Estimates for ideal, clean interfaces

YMg(110) covered by ZrB2(10-11) by ML-r²SCAN+rVV10 → ideal work of separation (W_sep) 2.6 J/m²
V2C(010) covered by Rh(110) by ML-r²SCAN+rVV10 → ideal work of separation (W_sep) 5.5 J/m²
Cr3C2(100) covered by Ag2F(10-10) by ML-r²SCAN+rVV10 → ideal work of separation (W_sep) 2.77 J/m²
SrCaSi(001) covered by Pd(111) by ML-r²SCAN+rVV10 (remark: this method failed a lab check: work of separation) → ideal work of separation (W_sep) 3.03 J/m²
P-62m Pd2Si(0001) on P-3m1 Co2AlSi2(0001) by ML-r²SCAN+rVV10 → ideal work of separation (W_sep) 3.18 J/m²
Nb3Au(100) covered by MoC(10-10) by ML-r²SCAN+rVV10 → ideal work of separation (W_sep) 4.63 J/m²
ZrS2(0001) covered by MoSi2(001) by ML-r²SCAN+rVV10 (remark: this method failed a lab check: work of separation) → ideal work of separation (W_sep) 0.8 J/m²
I4/mcm Zr2Ni(110) on R-3m LiRhO2(0001) by ML-r²SCAN+rVV10 (remark: this method failed a lab check: work of separation) → ideal work of separation (W_sep) 1.65 J/m²
CdSnP2(100) covered by BaNb4O6(001) by ML-r²SCAN+rVV10 (remark: this method failed a lab check: work of separation) → ideal work of separation (W_sep) 0.75 J/m²
ferroelectric orthorhombic HfO2(100) covered by Lu(0001) by ML-r²SCAN+rVV10 (remark: this method failed a lab check: work of separation) → ideal work of separation (W_sep) 2.34 J/m²
GaAsO4(0001) covered by In(101) by ML-r²SCAN+rVV10 (remark: this method failed a lab check: work of separation) → ideal work of separation (W_sep) 1.23 J/m²
film of Ir(111) on CuAl2-structured Ta2Si(101) by ML-r²SCAN+rVV10 (remark: this method has passed no lab check, and failed one on pairs that react) → separation work 5.07 J/m²
NbTe4(111) covered by monoclinic MoO2(010) by ML-r²SCAN+rVV10 → ideal work of separation (W_sep) 0.59 J/m²
Pm-3n Nb3Au(100) on R-3m PtCoO2(0001) by ML-r²SCAN+rVV10 → ideal work of separation (W_sep) 5.89 J/m²
ThCl4(001) covered by WN(10-10) by ML-r²SCAN+rVV10 (remark: this method failed a lab check: work of separation) → ideal work of separation (W_sep) 0.33 J/m²
P63/mmc AlTi4N3(0001) on Pnma NiSi(001) by ML-r²SCAN+rVV10 → ideal work of separation (W_sep) 4.46 J/m²
Fm-3m Pd(111) on Fdd2 PtF4(100) by ML-r²SCAN+rVV10 (remark: this method failed a lab check: work of separation) → ideal work of separation (W_sep) 1.34 J/m²
AlNbO4(001) covered by Si3Ge(110) [diamond structure (100)] by ML-r²SCAN+rVV10 → ideal work of separation (W_sep) 0.86 J/m²
BiNbO4(010) covered by Pd(111) by ML-r²SCAN+rVV10 (remark: this method failed a lab check: work of separation) → ideal work of separation (W_sep) 0.96 J/m²
ilmenite-type CaSnO3(0001) covered by cubic ZrO2(111) by ML-r²SCAN+rVV10 → ideal work of separation (W_sep) 0.6 J/m²
KCl(100) covered by FeAl3Si2(001) by ML-r²SCAN+rVV10 (remark: this method failed a lab check: work of separation) → ideal work of separation (W_sep) 0.52 J/m²
film of Sr(111) on GeO2(0001) (quartz type) by ML-r²SCAN+rVV10 (remark: this method failed a lab check: a work of adhesion's change between two substrates) → separation work 1.4 J/m²
film of Cr(110) on SiC(11−20) (4H type) by ML-r²SCAN+rVV10 (remark: this method failed its lab check) → separation work 3.76 J/m²
Pnma ZrGe(001) on C2/m AlNbO4(20-1) by ML-r²SCAN+rVV10 (remark: this method failed a lab check: work of separation) → ideal work of separation (W_sep) 1.75 J/m²